ML-r2SCAN predicts that La3Tl deposited on amorphous SiO2 (remark: a learned potential made the glass) has an unrelaxed work of separation of 2.49 J/m2.

ML-r2SCAN gives crystalline RuPd deposited on amorphous Al2O3, interfacial oxygen 2 nm⁻² (remark: a learned potential made the glass) an unrelaxed work of separation of 1.49 J/m2.

ML-r2SCAN gives Sr3Bi deposited on amorphous SiO2 (remark: a learned potential made the glass) an unrelaxed work of separation of 2.63 J/m2.

ML-r2SCAN predicts that Lu3Si deposited on amorphous SiO2 (remark: a learned potential made the glass) has an unrelaxed work of separation of 3.10 J/m2.

ML-r2SCAN gives TlTc deposited on amorphous HfO2 (remark: a learned potential made the glass) an unrelaxed work of separation of 0.41 J/m2.

ML-r2SCAN predicts that Nb3Y deposited on amorphous HfSiO4 (remark: a learned potential made the glass) has an unrelaxed work of separation of 2.46 J/m2.

ML-r2SCAN gives Si3Ta deposited on amorphous HfO2 (remark: a learned potential made the glass) an unrelaxed work of separation of 1.77 J/m2.

ML-r2SCAN gives crystalline Sc on amorphous ZrO2 (remark: a learned potential made the glass) an unrelaxed work of separation of 5.22 J/m2.